Estimates, from a fitted model

For each compound: ML-estimated bulk modulus B [GPa]; ML-estimated elastic modulus [gigapascals]; ML-estimated thermal conductivity [W/(m K)]; ML-estimated Debye temperature θ_D [K]
Fe0.9Co0.1Cl3 17.1 25.9 1.8 205
Mg0.95Mn0.05H2O2 41.6 87 12 570
SrNiGe3 77 107 29 321
Sn7Ag3 59 45.0 24 162
KNd(SiO3)2 70 94 1.8 432
N0.534Li0.356B2 151 280 30 1072
C0.95N0.05 (Fd-3m) 179 362 180 1234
Co2Si2Cd 148 214 43 453
Eu0.7Ca0.3Pd3B0.32 133 121 20 245
Li3CoO3 81 118 3.7 555
HoSnAu4 116 84 19 172
SrLiF3 79 111 3.5 470
SrPdF6 (R-3) 27.7 38.5 1.4 243
Ta0.25Nb0.75N (P6_3/mmc) 335 536 43 646
Fe2GeN 161 182 10 412
Pb0.59Sr0.41O 40.3 58 2.0 209